# Estimates from a network trained on simulations for materials that may not exist

We ran ML-DFT-r2SCAN on YMg6Si4 (space group Cmcm) and found that its tensile modulus is 88 GPa. We ran ML-DFT-r2SCAN on Y2Zn3Ag8Au6 (space group C2/c) and found that its N(E_F) is 0.345 per eV per atom. We ran ML-r2SCAN+rVV10 on intermetallic VRuBi (space group #129) and found that its tensile modulus is 72 GPa. We ran ML-DFT-HSE06 on a (010)-oriented zinc germanate surface (space group #55) (from the bulk band edges) and found that its E_vac − E_CBM is 4.04 eV. When the barium phosphide BaP10 (space group #36) is calculated with ML-DFT-r2SCAN, the effective e_33 along the optimum direction is 0.27 C/m2. When amorphous (SiO2)0.57(ZrO2)0.355(Al2O3)0.075 is calculated with ML-r2SCAN+rVV10 (remark: a learned potential made the glass), the average bond distance is 1.842 Å. When Li2V12O29 (space group C2/m) is calculated with ML-r2SCAN+U, the energetic preference for ferromagnetism over the lowest-lying alternative ordering is 0 meV per magnetic atom. We ran ML-r2SCAN+rVV10 on C15H15FN4O2S2 (space group #2) and found that its E(VB) − E(VB−1) is 0.047 eV.